Predictions of a model fitted to DFT for known or invented materials (not simulated directly):

Crystal & Functional & Remark & Formation energy [eV/atom] \\
\hline
a-B38P39H23 (2.021 g/cc) & ML-r2SCAN+rVV10 & a learned potential made the glass & 0.03 \\
amorphous Al59Si29P12 oxide & ML-r2SCAN+rVV10 & a learned potential made the glass & -3.01 \\
a-Si12Te46Se42 & ML-r2SCAN+rVV10 & a learned potential made the glass & -0.07 \\
amorphous Ta93Al7 oxide & ML-r2SCAN+rVV10 & a learned potential made the glass & -3.04 \\
a-(GeO2)0.756(B2O3)0.134(TiO2)0.081(Bi2O3)0.029 & ML-r2SCAN+rVV10 & a learned potential made the glass & -1.97 \\
a-As15Te46S39 & ML-r2SCAN+rVV10 & a learned potential made the glass & 0.08 \\
a-Ge27As24Se49 & ML-r2SCAN+rVV10 & a learned potential made the glass & -0.10 \\
a-(Al2O3)0.389(TiO2)0.417(MgO)0.194 & ML-r2SCAN+rVV10 & a learned potential made the glass & -3.22 \\
a-(SiO2)0.844(Na2O)0.156 & ML-r2SCAN+rVV10 & a learned potential made the glass & -2.85 \\
amorphous Zr57Ta40Hf3 oxide & ML-r2SCAN+rVV10 & a learned potential made the glass & -3.40 \\
a-(ZnO)0.49(GeO2)0.27(WO3)0.24 & ML-r2SCAN+rVV10 & a learned potential made the glass & -1.87 \\
a-(Ga2O3)0.379(HfO2)0.621 & ML-r2SCAN+rVV10 & a learned potential made the glass & -2.83 \\
a-(BaO)0.605(Nb2O5)0.25(La2O3)0.066(SiO2)0.079 & ML-r2SCAN+rVV10 & a learned potential made the glass & -3.20 \\
a-(SiO2)0.753(Al2O3)0.176(GeO2)0.071 & ML-r2SCAN+rVV10 & a learned potential made the glass & -2.92 \\
amorphous Fe66B23Nb5Ge6 & ML-r2SCAN & a learned potential made the glass & 0.00 \\
a-(HfO2)0.779(ZrO2)0.195(Al2O3)0.026 & ML-r2SCAN+rVV10 & a learned potential made the glass & -3.70 \\
a-Bi18Ge58S24 & ML-r2SCAN+rVV10 & a learned potential made the glass & -0.01 \\
a-Sr0.58Zr0.42O0.881N0.36 & ML-r2SCAN+rVV10 & a learned potential made the glass & -2.76 \\
amorphous Zn31Ga24Ge23Hf22 oxide & ML-r2SCAN+rVV10 & a learned potential made the glass & -2.26 \\
amorphous Si67Y16Al10B7 oxide & ML-r2SCAN+rVV10 & a learned potential made the glass & -3.10 \\
a-W0.93Si0.07O1.621N0.873 & ML-r2SCAN+rVV10 & a learned potential made the glass & -1.70 \\
a-Hf0.54Ba0.46O1.101N0.293 & ML-r2SCAN+rVV10 & a learned potential made the glass & -3.04 \\
a-(Al2O3)0.25(ZrO2)0.5(GeO2)0.25 & ML-r2SCAN+rVV10 & a learned potential made the glass & -3.09 \\
Zr47W24Mo6B23 metallic glass & ML-r2SCAN & a learned potential made the glass & -0.02 \\
Fe60Co25B15 metallic glass & ML-r2SCAN & a learned potential made the glass & 0.04 \\
a-Ge14Sb13Te42Se31 & ML-r2SCAN+rVV10 & a learned potential made the glass & -0.05 \\
amorphous Hf70Ti22Ta8 oxide & ML-r2SCAN+rVV10 & a learned potential made the glass & -3.59 \\
Cu43Zr21Mo5B31 metallic glass & ML-r2SCAN & a learned potential made the glass & -0.18 \\
amorphous Fe65P31Ti4 & ML-r2SCAN & a learned potential made the glass & -0.24 \\
amorphous Sb26Ge18Te56 & ML-r2SCAN+rVV10 & a learned potential made the glass & 0.03 \\
a-(HfO2)0.568(Y2O3)0.183(TiO2)0.249 & ML-r2SCAN+rVV10 & a learned potential made the glass & -3.72 \\
a-As15Sb43Se42 & ML-r2SCAN+rVV10 & a learned potential made the glass & -0.07 \\